Predictions of a model fitted to DFT for materials that may not exist.

[ML-HSE06] LaScSnF2 (space group P3m1): predicted band gap = 0.56 eV
[ML-HSE06] Ba4TaN4 (space group Pnma, orthorhombic): predicted band gap = 0.00 eV
[ML-HSE06] LiCuCo2O4 (space group P-6m2, hexagonal): predicted band gap = 2.84 eV
[ML-HSE06] Tl3YSc2Te6 (space group C2/m, monoclinic): predicted band gap = 0.69 eV
[ML-HSE06] Ti4VO8 (space group P2/c, monoclinic): predicted band gap = 1.09 eV
[ML-HSE06] K3Y3TeS8 (space group R-3m, rhombohedral): predicted band gap = 2.51 eV
[ML-G0W0 with spin-orbit coupling] Y3O3(OH)S (space group R-3m, rhombohedral): predicted band gap = 4.74 eV
[ML-HSE06] lead selenite (PbSeO3) (space group P41, tetragonal): predicted band gap = 4.40 eV
[ML-HSE06] Cu4GeN8 (space group I41/a, tetragonal): predicted band gap = 2.04 eV
[ML-GW (G0W0@r²SCAN)] NaLi2Ta3O6 (space group R-3m, rhombohedral): predicted band gap = 2.47 eV
[ML-HSE06] Ti8Zn7GaN7O15 (space group P222, orthorhombic): predicted band gap = 2.12 eV
[ML-HSE06] Cs(NH3)2Te (space group C2/c, monoclinic): predicted band gap = 0.03 eV